# Estimates from a network trained on simulations for materials that may not exist (not first-principles results)

Calculations on the (100) surface plane of ZrTi2Ga5 in I4/mmm with ML-r2SCAN yield a specific surface energy of 1.56 J/m^2.